Predictions of a model fitted to DFT for possibly hypothetical materials (not simulated directly)

Formula & Symmetry & Method & Effective mass of holes [m₀] \\
\hline
Ba$_{3}$BiN & R-3m & ML-r²SCAN & 0.4 \\
Tl$_{2}$NbCl$_{6}$ & I4/mmm & ML-r2SCAN+rVV10 & 5 \\
RbCrF$_{7}$ & Pnma & ML-r²SCAN & 16 \\
C$_{17}$H$_{12}$N$_{2}$ & P-1 & ML-r2SCAN+rVV10 & 6 \\
CuAl$_{4}$O$_{8}$H$_{3}$ & P-31m & ML-r²SCAN & 9 \\
Ca$_{11}$(GeN$_{2}$)$_{2}$N$_{6}$ & P4$_{2}$/mnm & ML-r²SCAN & 4 \\
Sr2PbS4 & P21/c & ML-r2SCAN+rVV10 & 2.0 \\
Ca$_{4}$Mg$_{8}$TaV$_{7}$O$_{32}$ & Cmce & ML-r2SCAN+U & 8 \\
NaGe$_{2}$F$_{2}$(AsF$_{4}$) & P2$_{1}$ & ML-r²SCAN & 2.7 \\
CoW(AsO$_{4}$)$_{2}$ & P2$_{1}$/m & ML-r2SCAN+U & 6 \\
Ni2SbO3 & P-1 & ML-r2SCAN+U & 1.8 \\
Ac3Mn3AsP2O18 & P-1 & ML-r2SCAN+U & 8 \\
C24H22Cl6Te6 & P3m1 & ML-r2SCAN+rVV10 & 2.7 \\
NaMg4Bi3 & R-3m & ML-r2SCAN+rVV10 & 0.4 \\
In2GaPS6 & C2/c & ML-r²SCAN & 1.9 \\
sodium nitrate & R-3c & ML-r2SCAN+rVV10 & 7 \\